## GaTi on an amorphous zirconia substrate
ML-r2SCAN results
remark: a learned potential made the glass; this method failed a lab check
effective workfunction Φ_eff: 3.9 eV

## amorphous tin zinc silicon aluminum oxide (Sn0.3Zn0.28Si0.25Al0.17O1.635)
ML-r2SCAN+rVV10 results
remark: a learned potential made the glass
elastic modulus (E): 103 GPa

## LaMg2Ga3CuAu(-311) slab (space group P-1)
ML-RPBE results
RPBE-calculated adsorption energy E_ads for OH: -1.2 eV

## PbCO3 (space group P4mm), interstitial Pb (Pb_i), optimal growth conditions for forming the defect
ML-r2SCAN with HSE06 band edges results
remark: further charges may be stable
midgap formation energy: 2.7 eV